At the ML-r2SCAN+rVV10 level, Bi(0001) on TaN-ended Ta2N(−12−11) (ε-Fe2N structure) (remark: this method failed a lab check) shows a work of separation of 1.52 J/m².

At the ML-r2SCAN+rVV10 level, Mo(110)/LaInO₃(100) (remark: this method failed a lab check) shows a work of separation of 2.73 J/m².